Estimated by a model fitted to DFT

Within ML-HSE06, an extra Al atom between lattice sites directly beside interstitial Cl in w-AlN (remark: shallow levels aren't counted) is found to have an energy of the 0/-2 transition above the valence band top of 5.54 eV.